Ca6PtAg (P4/mmm) by ML-r2SCAN meta-GGA => absorption of a small sphere in water (700 to 1350 nm) 5.69 μm²/μm³